Machine-learning estimates, not calculations

Compound & Symmetry & Case & Theory & Result \\
\hline
rhombohedral LaAlO3 & - & Re at a site normally held by La as a nearest neighbour of the La monovacancy & ML-estimated HSE06 & binding energy of the 0 complex 1.6 eV \\
InGaZnO4 & P2/m & Na on In's site next to Si on Zn's site, an ordered alloy & ML-estimated HSE06 & binding energy for Na_In(-2) + Si_Zn(+2) → Na_In–Si_Zn(0) 1.41 eV \\
rutile TiO2 & - & C_O substitutional defect directly beside the Fe_Ti substitutional defect & ML-estimated HSE06 & binding energy for C_O(+6) + Fe_Ti(+1) → C_O–Fe_Ti(+7) 0.03 eV \\
zinc-blende InP & - & substitutional C on the P sublattice next to substitutional F on the P sublattice & ML-predicted HSE06 & complex binding energy for total charge +1 0.71 eV \\